Machine-learning estimates (not calculations).

Crystal  Functional  Remark  n-type Schottky barrier height [eV]
VPt/Si(110), with interfacial Sr  ML-r²SCAN with HSE06 band edges  this method failed a lab check  0.56
FeGe/Si(110)  ML-r²SCAN with HSE06 band edges  this method failed a lab check  0.45
MgAg/N-terminated diamond(100)  ML-r²SCAN with HSE06 band edges  this method failed a lab check  3.35
ZrSi2 on GaN(000-1)  ML-r²SCAN with HSE06 band edges  this method failed a lab check  0.82
Ti2N/Si(100), with interfacial As  ML-r²SCAN with HSE06 band edges  this method failed a lab check  0.35
TiNi on AlAs(001)  ML-r²SCAN with HSE06 band edges  this method failed a lab check  0.74
Ni3Sb/InAs(100)  ML-r²SCAN with HSE06 band edges  this method failed a lab check  -0.35
RuB2/GaAs(100)  ML-r²SCAN with HSE06 band edges  this method failed a lab check  0.60
Zr/Ge(110)  ML-r²SCAN with HSE06 band edges  this method failed a lab check  0.59
TaPt2 on Si(110)  ML-r²SCAN with HSE06 band edges  this method failed a lab check  0.65
Cr3Ge/BAs(001)  ML-r²SCAN with HSE06 band edges  this method failed a lab check  1.24
Ca2N on BP(001)  ML-r²SCAN with HSE06 band edges  this method failed a lab check  1.08